* Sr3Fe7As6Se6O41 (Cm), at 300 K: ML-r2SCAN+U lattice thermal conductivity (c) 1.26 W/(m K)